Neural-network predictions for real and hypothetical materials (not calculations):

| crystal | symmetry | theory | result |
|---|---|---|---|
| CoFeO₃ | Pnma | ML-DFT-r2SCAN | r2SCAN gap without the coupling 0.93 eV |
| Cs₂K₄O₅Zn₂ | C2/m | ML-r2SCAN shifted to the HSE06 gap | direct absorption at 589 nm 0.0 per μm |
| In2Fe3Ge9 | Cmcm | ML-DFT-r2SCAN | largest atomic moment 1.80 μB |
| As₆Ba₃La₂U | C2/m | ML-r2SCAN+rVV10 shifted to the HSE06 gap | refractive index at 589 nm (along c) 3.39 |